ML-r²SCAN on a learned potential's paths gives silicon vacancy diffusion in Si (Fd-3m) (path: the easiest) a migration barrier of 0.4 eV.
ML-r²SCAN on a learned potential's paths predicts that Li(i) migration in Li6Hf3Cu14Ge8 (Pmm2) (path: the easiest) has a migration barrier of 0.3 eV.
ML-r²SCAN+U on a learned potential's paths gives oxygen vacancy diffusion in Sr3LaMn2W2O12 (P1) (ion charge: -2, path: the easiest) a migration barrier of 1.1 eV.
ML-HSE06 on a learned potential's paths gives Hg(i) migration in HgSb4Te7 (P-3m1) (ion charge: 2, path: the easiest) a migration barrier of 0.7 eV.
ML-r²SCAN on a learned potential's paths predicts that oxygen vacancy diffusion in Al3TiO4 (Pm-3m) (path: the easiest) has a migration barrier of 1.6 eV.
ML-r²SCAN+rVV10 on a learned potential's paths gives potassium vacancy diffusion in KCuThS3 (Cmcm) (ion charge: 3, path: the easiest) a migration barrier of 0.9 eV.
ML-r²SCAN on a learned potential's paths gives oxygen vacancy diffusion in RhGaO3 (Pnma) (ion charge: -2, path: the easiest) a migration barrier of 1.3 eV.
ML-HSE06 on a learned potential's paths predicts that oxygen vacancy diffusion in Nb2O5 (C2/c) (ion charge: -2, path: the easiest) has a migration barrier of 1.1 eV.